{"compound": "amorphous Te0.78Pb0.16Ga0.06", "method": "ML-r2SCAN+rVV10", "remark": "a learned potential made the glass", "elastic modulus [GPa]": 21.1}
{"compound": "amorphous Se0.7Ag0.15S0.15", "method": "ML-r2SCAN+rVV10", "remark": "a learned potential made the glass", "elastic modulus [GPa]": 19.8}
{"compound": "amorphous Ge0.43In0.38Zr0.19O1.81", "method": "ML-r2SCAN+rVV10", "remark": "a learned potential made the glass", "elastic modulus [GPa]": 97}
{"compound": "amorphous Si0.43C0.32O0.25 (density 2.332 g/cm³)", "method": "ML-r2SCAN+rVV10", "remark": "a learned potential made the glass", "elastic modulus [GPa]": 153}